These calculated values have been blurred a little, so none is exact

Calculations on the Ge_Si-N_O pair in alpha-quartz SiO2 [P3221] with approximate HSE06 yield a +2/+1 level, VBM-referenced of 0.78 eV.

With approximate HSE06, we obtain for a single H interstitial next to a single Al atom replacing Hf in monoclinic HfO2 a transition level above valence band (+1/0) of 0.49 eV.

Calculations on substitutional Be on the Si site adjacent to Ge at a site normally held by Si in 4H-SiC with approximate HSE06 (remark: Be_Si–Ge_Si(+1) may not be converged; at or just beyond a band edge in HSE06) yield a transition level above valence band (+1/0) of -0.3 eV.